Properties predicted by machine learning.

- Sc2TiRh3 (space group P4/mmm): ML-r2SCAN electronic DOS g(EF) 0.7 per eV per atom
- BaNa30Ge7Te2Se28 (space group I-4m2): ML-r2SCAN+SOC band gap Eg including spin-orbit coupling (r2SCAN) 1.6 eV
- Cs₂VBr₅F (space group #107): ML-r2SCAN+U+rVV10 shifted to the HSE06 gap absorption coefficient at 589 nm from direct transitions 0 per μm
- Na₂CaPbO₄ (space group #10): ML-r2SCAN hole density-of-states effective mass 6 m0
- Hf₂AuAl₂ (space group #164): ML-r2SCAN Young's modulus of elasticity 184 GPa
- TiTeO (space group #156): ML-r2SCAN+rVV10 interband contribution to ε2 at 5 eV 6.5
- K2Te (space group Fm-3m), interstitial H, in the growth that favours it most: ML-r2SCAN+rVV10 with HSE06 band edges (remark: further charges may be stable) defect formation energy of the +1 charge state for EF at the valence band edge 0.5 eV
- K₆CaHf₂Mg₄Sc₆S₂₁ (space group #166): ML-r2SCAN effective mass of conduction electrons within the a–b plane 0.7 m0
- KAg2SbSe2S (space group Cc): ML-r2SCAN vibrational Helmholtz energy A_vib at 1000 K -520 meV atom⁻¹
- Fe2Co2O7 (space group I-42m): ML-r2SCAN magnetic moment 0.02 μB/atom
- CdIn₃Ag (space group #2): ML-r2SCAN square root of the mean-square Fermi velocity 11 ×10⁵ m/s
- LaSc3Sn2Se2 (space group Pmmm): ML-r2SCAN V/N 25 A^3/atom